Q: What does ML-r²SCAN+rVV10 with HSE06 band edges give for interstitial H in ScS2 [R-3m] (remark: further charges may be stable)?
A: The charge-state transition level (+/0) referenced to the VBM is 1.34 eV.

Task: estimate the ML-r²SCAN+rVV10 with HSE06 band edges result for a Mg atom occupying a Cu lattice site in Cu<sub>2</sub>ZnSiTe<sub>4</sub> [I-42m] (remark: further charges may be stable).
Answer: charge-state transition level (+/0) referenced to the VBM 1.03 eV

Task: estimate the ML-r²SCAN with HSE06 band edges result for V_O in monoclinic CoTaO4 [C2/m] (remark: further charges may be stable).
Answer: charge-state transition level (+/0) referenced to the VBM 2.57 eV

Q: What does ML-HSE06 hybrid DFT give for a Cl atom occupying an O lattice site in lithium orthotantalate [I-43m] (remark: further charges may be stable)?
A: The charge-state transition level (+/0) referenced to the VBM is 4.91 eV.

Q: What does ML-r²SCAN with HSE06 band edges give for an Al atom occupying a Ge lattice site in La<sub>2</sub>GeAt<sub>2</sub> [P-3m1] (remark: further charges may be stable)?
A: The charge-state transition level (+/0) referenced to the VBM is 0.28 eV.

Task: estimate the ML-HSE06 hybrid DFT result for a F atom occupying a Te lattice site in magnesium telluride [P6<sub>3</sub>/mmc] (remark: further charges may be stable).
Answer: charge-state transition level (+/0) referenced to the VBM 1.52 eV

Q: What does ML-HSE06 hybrid DFT give for a C atom occupying an O lattice site in SrSn(AsO<sub>4</sub>)<sub>2</sub> [C2/c] (remark: further charges may be stable)?
A: The charge-state transition level (+/0) referenced to the VBM is 3.40 eV.

Q: What does ML-r²SCAN with HSE06 band edges give for a Si atom occupying a Ga lattice site in Mg<sub>2</sub>GaSbN<sub>4</sub> [Pmn2<sub>1</sub>] (remark: further charges may be stable)?
A: The charge-state transition level (+/0) referenced to the VBM is 2.62 eV.

Task: estimate the ML-HSE06 hybrid DFT result for a Cl atom occupying a Se lattice site in 2H ε-gallium(II) selenide (remark: further charges may be stable).
Answer: charge-state transition level (+/0) referenced to the VBM 1.18 eV

Q: What does ML-HSE06 hybrid DFT give for O vacancy in SrCaHf2O6 [Pmc21] (remark: further charges may be stable)?
A: The charge-state transition level (+/0) referenced to the VBM is 4.59 eV.

Task: estimate the ML-DD-RSH-CAM result for an Al atom occupying a Si lattice site in silicon carbide [P6<sub>3</sub>mc] (remark: further charges may be stable).
Answer: charge-state transition level (+/0) referenced to the VBM 0.06 eV

Q: What does ML-r²SCAN with HSE06 band edges give for a Ra-site vacancy in RaTe<sub>2</sub>O<sub>6</sub> [Cmcm] (remark: further charges may be stable)?
A: The charge-state transition level (+/0) referenced to the VBM is 0.73 eV.